A fitted model's guesses for possibly hypothetical materials.

[ML-DFT (r2SCAN)] Zn5Ag8Sn15Ge3Au (space group I4/mmm): reflectance (450 nm) = 72.8 %